magnesium zirconate (11-20) (R3c); ML-RPBE; RPBE adsorption energy of H: 0.9 eV
La4SbAs3O12 (Pn-3), (110) surface; ML-RPBE; RPBE adsorption energy of Cl: -0.8 eV
RaCaO2 (010) (Cmcm); ML-RPBE; RPBE adsorption energy of O: 1.8 eV
AlFe2In (110) (Fm-3m); ML-RPBE; adsorption energy of OH calculated with the RPBE functional: -0.5 eV
Gd2GaGe2 (100) (P4/mbm); ML-DFT (r2SCAN); r2SCAN-calculated nitrogen adsorption energy ΔE_N: -1.0 eV
Mo2SiB2 (100) (I-4m2); an ML model of the study of adsorption in HSE06+D4 (starting from r2SCAN's structures); energy of adsorption of hydrogen from D4-corrected HSE06: -0.8 eV
Ta2V2SiTe4Se4 (110) (F-43m); ML-RPBE; RPBE adsorption energy of H: -0.1 eV
TbCoGe (Pnma), (031) surface; an ML model of the study of adsorption in HSE06+D4 (starting from r2SCAN's structures); energy of adsorption of hydrogen from D4-corrected HSE06: -1.2 eV
Sr2CaZn2 (111) (P4/mbm); ML-DFT (r2SCAN); *H2O adsorption energy ΔE from r2SCAN: -0.9 eV
LiCu3SiAs3Se4 (P3m1), (11-20) surface; an ML model of the study of adsorption in HSE06+D4 (starting from r2SCAN's structures); energy of adsorption of sulfur from D4-corrected HSE06: -0.4 eV
Sc2NiCu (212) (P2_1/m); ML-DFT (r2SCAN); r2SCAN-calculated sulfur adsorption energy ΔE_S: -3.3 eV
Os3Co4Ge (P4/mmm), (112) surface; ML-RPBE; RPBE adsorption energy of N: -0.8 eV
monoclinic double perovskite La2MgHfO6 (001); ML-RPBE; RPBE adsorption energy of C: 4.5 eV
diniobium carbide (11-20) (P-31m); ML-RPBE; RPBE adsorption energy of O: -2.4 eV
Sb2PtSn (Fm-3m), (110) surface; ML-RPBE; RPBE adsorption energy of O: 0.8 eV
Y3Zn2InSn (103) (Immm); an ML model of the study of adsorption in HSE06+D4 (starting from r2SCAN's structures); CO adsorption energy (HSE06+D4): -1.8 eV
Pt3In (112) (Cmcm); ML-DFT (r2SCAN); r2SCAN-calculated sulfur adsorption energy ΔE_S: -1.6 eV
Cd7Hg3Te2S8 (100) (P-43m); ML-RPBE; adsorption energy of CO calculated with the RPBE functional: 0.0 eV
PrHf24Ta7Sn4N28 (10-10) (P6_3mc); ML-RPBE; RPBE adsorption energy of H: -0.8 eV
AgSiTe3 (10-10) (P-31m); ML-RPBE; RPBE adsorption energy of H: 0.3 eV
Ga2Cu2MoO8 (100) (P-43n); ML-RPBE; RPBE adsorption energy of H: -1.0 eV
Gd2W2O9 (110) (Pbcn); an ML model of the study of adsorption in HSE06 (starting from r2SCAN's structures); E_ads(F) from HSE06: 1.5 eV
ZnH6C2 (10-1) (P2_1/c); ML-RPBE; adsorption energy of OH calculated with the RPBE functional: 1.3 eV
Sr5Al2Sb6 (041) (Pbam); ML-RPBE; RPBE adsorption energy of H: -0.3 eV
PtCu (001) (P4/nmm); ML-BEEF-vdW, on RPBE's structures; H adsorption energy (BEEF-vdW): -0.1 eV
CaSnTeSe (110) (P4/mmm); ML-RPBE; RPBE adsorption energy of N: 2.1 eV
Y4Sc2C3S3 (11-2) (C2/c); ML-RPBE; adsorption energy of OH calculated with the RPBE functional: -0.9 eV
magnesium aluminate (100) (Fd-3m); an ML model of the study of adsorption in HSE06 (starting from r2SCAN's structures); H2O adsorption energy (HSE06): -1.2 eV
TcIr (Pnma), (010) surface; ML-RPBE; adsorption energy of OH calculated with the RPBE functional: -0.1 eV
Bi2Be3Cl12 (010) (Amm2); ML-RPBE; RPBE adsorption energy of S: 1.0 eV
HfGa2N (201) (P4_2/mbc); ML-DFT (r2SCAN); *H2O adsorption energy ΔE from r2SCAN: -0.8 eV
Al3Ge8Pt3Au2 (112) (P-4m2); ML-RPBE; adsorption energy of CH3 calculated with the RPBE functional: 0.4 eV